| crystal | symmetry | system | method | remark | result |
|---|---|---|---|---|---|
| rhodium silicide/gallium antimonide (001) Schottky contact | - | - | ML-r²SCAN with HSE06 band edges | this method failed a lab check | electron barrier 0.36 eV |
| NaYIn4S8 | Fddd | Y-on-In antisite defect (Y_In) | ML-HSE06 | further charges may be stable | transition level above valence band (+1/0) 0.14 eV |
| Co7Si6O12Cl14 | P3 | - | ML-r²SCAN+U+rVV10 | - | hole mass 11.3 m_e |
| amorphous Si63Ta31Al6 oxynitride with 32% N | - | - | an ML model of a learned potential | - | density 4.34 g/cm³ |
| ScPSe | P213 | Sc vacancy | ML-r²SCAN with HSE06 band edges | further charges may be stable | transition level above valence band (0/-1) 0.35 eV |
| Pt2NbGa(110) slab | Fm-3m | - | an ML model of the study of adsorption in HSE06 (starting from r²SCAN's structures) | - | adsorption energy of O by HSE06 -1.26 eV |
| PrCuSr7Zn7Te8Se8 | Cm | - | ML-HSE06 | 4f levels left out | estimated band gap 1.81 eV |
| non-crystalline 67.7HfO2–18TiO2–5.8Y2O3–8.5SiO2 (mol%) | - | - | ML-r²SCAN | a learned potential made the glass | static dielectric constant 18.8 |